A fitted model's guesses for possibly hypothetical materials (not simulated directly)

Formula, Symmetry, System, Method, Remark, (0/−) CTL above the VBM [eV]
triclinic ordered GeSe0.875S0.125, P-1, point defect Br_S, ML-r2SCAN+rVV10 with HSE06 band edges, further charges may be stable, 1.24
orthorhombic BeGeN2, Pna2_1, point defect Li_Be, ML-DFT-HSE06, further charges may be stable, 0.54
trigonal AlSiO3, P-31m, point defect N_O, ML-DFT-HSE06, further charges may be stable, 2.24
orthorhombic Ba2ZnSb2, Ibam, point defect C_Sb, ML-DFT-HSE06, further charges may be stable, 0.29